BaRuIrB2 (space group C2/c) by ML-r²SCAN -> shear elastic modulus 52 GPa
Li₃Ho₇Te₉S₄ (space group P1, No. 1) by ML-r²SCAN+rVV10 -> shear elastic modulus 23.3 GPa
intermetallic La₅Zn₈Ga₁₀Ni₂ (space group P4/nmm, No. 129) by ML-r²SCAN -> shear elastic modulus 46.1 GPa
manganese platinum arsenide Mn₃PtAs₂ (space group I4̄2d, No. 122) by ML-r²SCAN -> shear elastic modulus 29.8 GPa
Cu₂Mn₉GeO₁₂ (space group P3m1, No. 156) by ML-r²SCAN+U -> shear elastic modulus 26.6 GPa
zinc niobium boride ZnNb₂B₆ (space group P6/mmm, No. 191) by ML-r²SCAN -> shear elastic modulus 172 GPa
Sc2CuMg3 (space group Fmmm) by ML-r²SCAN -> shear elastic modulus 29.9 GPa
intermetallic CsZnBi (space group P6₃/mmc, No. 194) by ML-r²SCAN+rVV10 -> shear elastic modulus 16.2 GPa
Na7SnBi7TeO18 (space group C2/c) by ML-r²SCAN+rVV10 -> shear elastic modulus 36.2 GPa
intermetallic Ni₅Zn₈ (space group I4̄3m, No. 217) by ML-r²SCAN -> shear elastic modulus 55 GPa
TlLiSrGa₂O₂N₂ (space group P2/c, No. 13) by ML-LDA -> shear elastic modulus 48.4 GPa
Ca₂VO₄Cl (space group Cc, No. 9) by ML-r²SCAN -> shear elastic modulus 29.2 GPa
Ga₄As₃N (space group P4̄3m, No. 215) by ML-r²SCAN+rVV10 -> shear elastic modulus 50 GPa
Sc6Nb2C7 (space group Fm-3m) by ML-LDA -> shear elastic modulus 136 GPa
CaZr3O7 (space group R-3m) by ML-r²SCAN -> shear elastic modulus 68 GPa
SbOF (space group Pnma) by ML-r²SCAN -> shear elastic modulus 16.1 GPa